Surrogate-model predictions

VRh3(100)/Pd4Se(001) by ML-predicted r2SCAN+rVV10 → ideal work of separation 4.8 J m-2
TmAu(100)/ZrN(100) by ML-predicted r2SCAN+rVV10 → ideal work of separation 2.2 J m-2
HfH2(112)/YSi(111) by ML-predicted r2SCAN+rVV10 → ideal work of separation 1.9 J m-2
Gd2BiO2(101)/ScPt3(110) by ML-predicted r2SCAN+rVV10 → ideal work of separation 2.3 J m-2
PdAs2(100)/MgCl2(0001) by ML-predicted r2SCAN+rVV10 (remark: this method failed a lab check: work of separation) → ideal work of separation 0.2 J m-2
interface between NiAl(110) and LiTaO3(11−20) by ML-predicted r2SCAN+rVV10 (remark: this method failed a lab check: a work of adhesion's change between two substrates) → ideal work of separation 1 J m-2
P4/mmm MnIr(112) on Pna21 CdP2(100) by ML-predicted r2SCAN+rVV10 (remark: this method failed a lab check: work of separation) → ideal work of separation 2.1 J m-2
Hf(10-10)/LiI(100) by ML-predicted r2SCAN+rVV10 (remark: this method failed a lab check: work of separation) → ideal work of separation 0.8 J m-2
LaOCl(001)/ScF3(100) by ML-predicted r2SCAN+rVV10 → ideal work of separation 0.6 J m-2
R-3m Ba3V2O8(0001) on Pnna BiTaO4(010) by ML-predicted r2SCAN+rVV10 → ideal work of separation 0.7 J m-2
CaCd2As2(0001)/TlBiS2(10-11) by ML-predicted r2SCAN+rVV10 → ideal work of separation 0.5 J m-2
Pm-3m Mg3NF3(100) on R-3m RbLuSe2(0001) by ML-predicted r2SCAN+rVV10 → ideal work of separation 0.2 J m-2
SrP(10-10)/Li2Se(110) by ML-predicted r2SCAN+rVV10 → ideal work of separation 0.9 J m-2
Nb3Pt(110)/Mo3Ge(110) by ML-predicted r2SCAN+rVV10 → ideal work of separation 6.3 J m-2
Cu(111)/Ti5Si3(0001) by ML-predicted r2SCAN+rVV10 → ideal work of separation 3.2 J m-2
Pm-3m ScAl3(111) on Pm-3m HoHg(110) by ML-predicted r2SCAN+rVV10 → ideal work of separation 2.2 J m-2
Rh(110)/Sr3As4(010) by ML-predicted r2SCAN+rVV10 (remark: this method failed a lab check: work of separation) → ideal work of separation 2.7 J m-2
Ir2P(110)/CrB4(100) by ML-predicted r2SCAN+rVV10 → ideal work of separation 4.3 J m-2
Hf5Ge3(10-10)/Ir(100) by ML-predicted r2SCAN+rVV10 → ideal work of separation 6.1 J m-2
Ca2Si(001)/MgWO4(110) by ML-predicted r2SCAN+rVV10 → ideal work of separation 1.6 J m-2
Fm-3m LaH2(110) on I-4 Zr3Te(110) by ML-predicted r2SCAN+rVV10 → ideal work of separation 1.8 J m-2
Pmmn Cu3Al(021) on I4/mmm Pa(110) by ML-predicted r2SCAN+rVV10 → ideal work of separation 3.3 J m-2
OsSb2(110)/TeO2(101) by ML-predicted r2SCAN+rVV10 → ideal work of separation 0.5 J m-2
ZrSi2(001)/RbPrSe2(0001) by ML-predicted r2SCAN+rVV10 (remark: this method failed a lab check: work of separation) → ideal work of separation 0.4 J m-2